In2ZrF6 [C2/m]
functional: ML-HSE06
electronic permittivity: 3.38

PdAs4S8 [P-4]
functional: ML-r2SCAN
electronic permittivity by r2SCAN: 8.3

ScTl(BO3)2 [R-3]
functional: ML-r2SCAN
electronic permittivity: 4.04

lanthanum lutetium oxide [R-3c]
functional: ML-HSE06, on the structure from r2SCAN
electronic permittivity in HSE06: 4.10

HgAlSbSe [R3m]
functional: ML-HSE06
electronic permittivity: 9.7

La2YSc3O9 [C2/m]
functional: ML-r2SCANh
electronic permittivity: 4.26

K5GdO4 [Pmmn]
functional: ML-HSE06
electronic permittivity: 2.65

CaLa2BiO6 [P2_1/c]
functional: ML-HSE06
electronic permittivity: 4.63

holmium nitride [Fm-3m]
functional: ML-HSE06
electronic permittivity: 8.9

Mo17O24 [R-3]
functional: ML-r2SCAN+U
electronic permittivity: 8.9

CaNiCoF6 [P42nm]
functional: ML-r2SCAN+U and HSE06
electronic permittivity: 2.23

SnGeMoO6 [P4_2nm]
functional: ML-r2SCAN+U and HSE06
electronic permittivity: 4.85

BaAg2SiTe3Se [Cm]
functional: ML-HSE06
electronic permittivity: 7.34

Si5P6H14 [I2_13]
functional: ML-r2SCAN
electronic permittivity by r2SCAN: 2.92

MoW2O9 [Imma]
functional: ML-r2SCAN
electronic permittivity: 5.93

Fr3Pd3W2F16 [P4/m]
functional: ML-HSE06
electronic permittivity: 2.85

Ba2Li2Y2MgSe7 [P-1]
functional: ML-r2SCAN
electronic permittivity: 5.60

MgTcTeO6 [P312]
functional: ML-r2SCAN
electronic permittivity by r2SCAN: 4.76

Ce2ZrSe5 [Pnma]
functional: ML-r2SCAN
electronic permittivity by r2SCAN: 10.0

In2AsP3O12 [Imm2]
functional: ML-r2SCANh
electronic permittivity: 2.79

zinc arsenide [Ia-3]
functional: ML-r2SCAN
electronic permittivity: 15.5

Ca3Ac3(BO3)5 [P63mc]
functional: ML-r2SCAN
electronic permittivity: 3.29

La2TlSbS3 [Amm2]
functional: ML-r2SCAN
electronic permittivity by r2SCAN: 10.3

WGa2GeC4 [Pmn2_1]
functional: ML-r2SCAN
electronic permittivity by r2SCAN: 9.1